Estimates, from a fitted model

Each compound, then its ML-estimated melting temperature [kelvins]
MoO2.78F0.22 1100
ZrCdO3 2100
vanadium digermanide 1400
Sb$_{1.3}$Cr$_{0.7}$Te$_3$ 890
TaGe$_3$Cl$_{17}$ 380
Li$_2$H$_5$F$_7$ 330
Ca$_{0.5}$Ba$_{0.5}$F$_2$ 1500
Sn$_3$Y$_4$K$_6$As$_6$S$_{24}$ 960
Pd$_4$Ni$_2$InHf$_2$La$_2$ 1500
TlMg$_3$F$_7$ 1200
WNb$_2$O$_8$ 1600
Eu2Co17 1600
ZrNaSeN 1700
F$_3$Ag (P6$_3$/mmc, No. 194) 500
Mg2NdVO6 1700
GdAl3 (Pm-3m) 1700
NiSrSiSe$_4$ 1300
CuNaBr$_3$ 620
Re$_2$Mg 2200
Ti$_9$Pd$_8$Lu$_{26}$ 1300
Ta$_{0.435}$Nb$_{0.435}$B$_2$ 3200
SrSi$_3$S$_7$ 1200
InAlHg$_5$Te$_8$ 930
Zr2O 2400
TlSc$_2$I$_9$ 780
AlKSe$_2$ (I$\bar{4}$2d, No. 122) 1100
Fe$_8$Yb$_{26}$Sb$_9$ (P4/mbm, No. 127) 1200
scandium bromide 1000
Fe3Sn4 1100
Ni$_5$Sr 1500
KBSe2 740
GaP$_2$Br$_9$ 340